These notes report only estimates from a machine-learned model of what the named methods would give, not calculations or measurements. Some random noise has been added.

Within the surrogate HSE06 approximation, the interstitial-to-cluster binding energy for a single Cr interstitial bound to a vacancy whose nearest neighbours include one Sb in Si (remark: all defects neutral) takes the value 2.5 eV.
What does surrogate HSE06 give for the binding energy (cost of moving the two defects far apart, all species neutral) of Br on a host lattice site and Cd on a host lattice site side by side in germanium? 2.2 eV.
Going by surrogate r2SCAN, the relaxed work of separation (cost per unit area of detaching the film, with the impurity on the more favourable face) for Ag(001) on Pd2Si(11-21) (Fe2P structure) with Mn at an areal density of 3.8 nm^-2 between them (remark: not checked against measurements) should be 2.0 J/m².
Evaluating the energy of segregation (dopant at the optimal interface site minus dopant in the semiconductor) for interstitial Fe at an interface site in the Au/SiGe(001) stack (remark: an idealized interface) with surrogate r2SCAN gives -0.8 eV.
The surrogate r2SCAN+rVV10 result for the work of separation after relaxation of the Cd(0001)/B-ended CuAl2-type Mo2B(001) stack with 0.20 ML of C between the layers (remark: this method has passed no lab check, and failed one on pairs that react) is about 1.8 J/m2.
The surrogate r2SCAN value of the relaxed work of separation (cost per unit area of detaching the film, with the impurity on the more favourable face) for the Nb(110)-on-TiN(001) (rock salt structure) interface carrying Cl at a coverage of 1 ML (remark: not checked against measurements) is 1.2 J/m2.
